Approximate values: calculated results with some random noise added.

The predicted segregation energy from the bulk for As_Si at the a-Mo₀.₃₃Si₀.₆₇/Si contact (plane 3, site 1, 4 Si neighbours, sample 1), using approximate HSE06+SOC, is -0.61 eV.
According to approximate r2SCAN (VASP, relaxed), the segregation energy from the bulk for In for Si in plane 3 (site 4, with 4 Si as neighbours) at a contact of amorphous Ti0.33Si0.67 on Si, sample 2 equals -0.66 eV.
What does approximate HSE06 (VASP, unrelaxed) give for the segregation energy from the bulk of wide model 7 of the a-Ti₀.₅₀Si₀.₅₀/Si interface with S_Si in plane 4 (site 8, 4 Si in the first shell)? about -0.5 eV.
With approximate HSE06+SOC, the segregation energy from the bulk for the In-on-Ge defect in atomic layer 1 (site 3, next to 2 Ge and 2 Si atoms) of the Si₀.₅Ge₀.₅/amorphous Ti₀.₅₀(Si,Ge)0.50 junction, sample 7 is -1.3 eV.
With approximate r2SCAN (VASP, relaxed, force limit: 0.01), the segregation energy from the bulk for substitutional P on Si site 3 (4 Ti and 2 Si neighbors) in layer 1 of the a-Ti₀.₅₀(Si,Ge)0.50/Si₀.₅Ge₀.₅ interface (sample 6) is about -1.7 eV.
Estimated segregation energy from the bulk for Ga_Si at the a-Ti₀.₅₀Si₀.₅₀/Si contact (plane 3, site 2, 4 Si neighbours, sample 1) (approximate r2SCAN (VASP, relaxed)): -0.51 eV.
For the Si/amorphous Ti₀.₅₀Si₀.₅₀ interface (sample 10) with Sn in place of Si at site 2 of layer 1 (neighboring atoms: 2 Ti and 2 Si), approximate HSE06 (VASP, unrelaxed) gives the segregation energy from the bulk as about -1.14 eV.
